Output of a DFT surrogate for possibly hypothetical materials.

Compound	Symmetry	Case	Theory	Remark	Result
La2BaO4	Pnma, #62	Tb_La, optimal growth conditions for forming the defect	ML-r2SCAN with HSE06 band edges	further charges may be stable	formation energy with Fermi level in mid gap 0.17 eV
Ta6Ba11Ge6O38	P21/m, #11	Ba_Ta, optimal growth conditions for forming the defect	ML-r2SCAN with HSE06 band edges	further charges may be stable	formation energy with Fermi level in mid gap 3.14 eV
SnIn2ZnP4	I-42m, #121	Al_Zn, optimal growth conditions for forming the defect	ML-r2SCAN with HSE06 band edges	further charges may be stable	formation energy with Fermi level in mid gap 0.00 eV
Zn7CdSe8	F-43m, #216	F_i, optimal growth conditions for forming the defect	ML-r2SCAN with HSE06 band edges	further charges may be stable	formation energy with Fermi level in mid gap 0.75 eV
NaPbBiS3	P21/m	Bi on Na's site, in the growth that favours it most	ML-r2SCAN with HSE06 band edges	further charges may be stable	formation energy with Fermi level in mid gap -0.20 eV
Ba2MgWO6 (barium magnesium tungstate)	P21/c, #14	Nb_W, optimal growth conditions for forming the defect	ML-r2SCAN with HSE06 band edges	further charges may be stable	formation energy with Fermi level in mid gap 0.14 eV
GaZnAsS	R3m, #160	Co_Ga	an ML model of the study of a defect (r2SCAN, against HSE06's band edges)	further charges may be stable	defect's formation energy in mid-gap, under the growth that favours it 0.63 eV
BaSe (barium selenide)	Fm-3m, #225	Br_Se, optimal growth conditions for forming the defect	ML-r2SCAN+rVV10 with HSE06 band edges	further charges may be stable	formation energy with Fermi level in mid gap -1.29 eV
Bi12GeO20	I23	interstitial Ca	an ML model of the study of a defect (r2SCAN, against HSE06's band edges, with one trapped carrier's self-interaction removed)	further charges may be stable	defect's formation energy in mid-gap, under the growth that favours it 2.18 eV
HfMo2O8	P-31c	Al on Hf's site, in the growth that favours it most	ML-r2SCAN+rVV10 with HSE06 band edges	further charges may be stable	formation energy with Fermi level in mid gap 1.33 eV
AgK2Sb	Cmcm, #63	Sr_K, optimal growth conditions for forming the defect	ML-r2SCAN+rVV10 with HSE06 band edges	further charges may be stable	formation energy with Fermi level in mid gap 0.37 eV
ZnGeP2	I-42d	In on Zn's site	an ML model of the study of a defect (r2SCAN, against HSE06's band edges)	further charges may be stable	defect's formation energy in mid-gap, under the growth that favours it 0.43 eV
AlIn3As4	P-43m, #215	vanadium at the In position	an ML model of the study of a defect (r2SCAN+rVV10, against HSE06's band edges)	further charges may be stable	defect's formation energy in mid-gap, under the growth that favours it 1.28 eV
InBa2O3F	P4/nmm, #129	Br_O, optimal growth conditions for forming the defect	ML-r2SCAN with HSE06 band edges	further charges may be stable	formation energy with Fermi level in mid gap 1.68 eV
BiYO3	R3c, #161	Sn_Bi, optimal growth conditions for forming the defect	ML-r2SCAN with HSE06 band edges	further charges may be stable	formation energy with Fermi level in mid gap 1.34 eV
Cu3PSe2S2	Pmn21, #31	Fe_Cu	an ML model of the study of a defect (r2SCAN, against HSE06's band edges)	further charges may be stable	defect's formation energy in mid-gap, under the growth that favours it 1.21 eV